Rough figures, taken from calculations and perturbed at random

Crystal & Space group & System & Theory & Remark & Result \\
\hline
alpha-Al2O3 & R-3c & nearest-neighbour configuration of one C atom in place of a host O atom and the N_O substitutional defect & approximate HSE06 & - & transition level above valence band (0/-1) 4.32 eV \\
monoclinic HfO2 & - & one O atom in an interstitial position adjacent to an extra O atom between lattice sites & approximate HSE06 & O_i–O_i(-4) may not be converged & transition level above valence band (-2/-4) 2.96 eV \\